Properties predicted by machine learning for real and hypothetical materials (not simulated directly)

Formula, Space group, Case, Method, Remark, Result
Nb₂FePtSb₂, "I4̄2d, No. 122", Se-for-Sb substitution (SeSb), ML-r2SCAN with HSE06 band edges, further charges may be stable, E(0/+1) - E_VBM 1.26 eV
Sr₂PtCu₂, "Immm, No. 71", -, ML-r²SCAN, -, compression modulus 57 GPa
BaLa₂Ti₃O₁₀, "Cmcm, No. 63", -, ML-r²SCAN, without LO-TO splitting, ω_max(Γ) 857 cm^-1
MgZrF₆(100) surface, "Fm3̄m, No. 225", from the bulk band edges, ML-r²SCAN, -, ionization potential 10.87 eV
melt-quenched amorphous Co₇₈Zr₁₄B₈, -, -, ML-r²SCAN, a learned potential made the glass, ρ 8.26 g/cm^3
Pt₃Bi in contact with a-Al₂O₃, -, -, ML-r²SCAN, a learned potential made the glass, work of separation with slabs frozen at the interface geometry 0.40 J/m2
PtAu₂ZrO₅, "Pnma, No. 62", -, ML-r2SCAN+rVV10, -, effective mass of electrons 0.89 m0
film of Hf (0001) on matlockite-type LaOBr (001), -, -, ML-r2SCAN+rVV10, this method failed a lab check, W_sep 0.66 J/m2
Ga₄PtRhAu₂, "P6̄, No. 174", -, ML-r²SCAN, -, room-temperature resistivity 17.5 micro-ohm cm
ThIn2, R-3m, -, ML-PBEsol + spin-orbit coupling, -, room-temperature resistivity 44.7 micro-ohm cm
ScAg₄/H-terminated diamond (111) interface, -, -, ML-r²SCAN, -, specific interface energy γ_i -0.02 J/m2
Ca3Mg, P63/mmc, -, ML-r²SCAN, -, Drude plasma frequency 3.43 eV
NdS (100)/InP (110) Schottky contact, -, -, ML-r2SCAN+rVV10 with HSE06 band edges, this method failed a lab check; 4f levels left out, n-type SBH 0.41 eV
Na₂CoNiP₂O₈, "P6̄, No. 174", calculated at 300 K, ML-r2SCAN+U, -, κ_lat without phonon-isotope scattering 2.15 W/(m·K)
NaInGeSe4, I-4, -, ML-r²SCAN, -, r2SCAN electronic dielectric constant 5.57
Ba₆YGa(BO₃)₆, "R3̄, No. 148", -, ML-r²SCAN, -, static dielectric constant ε_0 11.4
AuAlSeS, "R3m, No. 160", -, ML-HSE06+D3, -, estimated band-gap energy 2.01 eV
amorphous As52Sb13Se35, -, -, ML-HSE, a learned potential made the glass, estimated band gap excluding tail states 1.77 eV
Te solute in Cu at 550 K, -, -, ML-r²SCAN, -, grain boundary segregation free energy -0.95 eV
"KCl (100)/LaOF (001) interface, lattice match 2", -, -, ML-r2SCAN+rVV10 with HSE06 band edges, -, VBM of KCl relative to LaOF -1.36 eV
Tl₃CeF₆, "P2₁/c, No. 14", -, ML-HSE, -, estimated band-gap energy 3.05 eV
Cs₅AuBi₂, "R3̄m, No. 166", -, ML-r2SCAN+rVV10, -, hole effective mass 0.99 m0
InAs covered by a-Zr₀.₈Mg₀.₂O₁.₈, -, -, ML-r2SCAN with hybrid band edges, a learned potential made the glass; this method failed a lab check, "conduction band offset (CBO, barrier for electrons) 3.04 eV"
"AlAs₀.₈₁₂₅Sb₀.₁₈₇₅/In₀.₃₁₂₅Al₀.₆₈₇₅P heterojunction, pseudomorphic on Ge(110)", -, -, ML-HSE06 + spin-orbit coupling, this method failed a lab check, CBM of In₀.₃₁₂₅Al₀.₆₈₇₅P relative to AlAs₀.₈₁₂₅Sb₀.₁₈₇₅ 0.07 eV
"In₀.₅Al₀.₃₇₅Ga₀.₁₂₅As/InAs₀.₅₆₂₅P₀.₄₃₇₅ heterojunction, pseudomorphic on InP(001)", -, -, ML-HSE06 + spin-orbit coupling, this method failed a lab check, CBM of InAs₀.₅₆₂₅P₀.₄₃₇₅ relative to In₀.₅Al₀.₃₇₅Ga₀.₁₂₅As -0.33 eV
1L BiOCl on a VTe₂ electrode, -, -, ML-r2SCAN+rVV10, -, unrelaxed interfacial cleavage energy 0.22 J/m2
amorphous Si94B6 oxynitride with 34% N, -, -, ML-r2SCAN+rVV10, a learned potential made the glass, ρ 2.51 g/cm^3
ZnMnSnS₄, "Imma, No. 74", -, ML-r2SCAN+rVV10, -, compression modulus 77 GPa
Hf3WN6, Cmc21, -, ML-r²SCAN, -, static dielectric constant ε_0 23.0
MgPd₅(001) surface, "I4mm, No. 107", -, ML-r²SCAN, -, surface energy γ 1.59 J/m2
Na₃Pa₃Cu₂P₅N₇, "C2/m, No. 12", -, ML-HSE, -, estimated band-gap energy 0.51 eV
C2/m TaTe2(20-1) on P3121 BaZnO2(10-10), -, -, ML-r2SCAN+rVV10 with HSE06 band edges, this method failed a lab check, n-type SBH 2.10 eV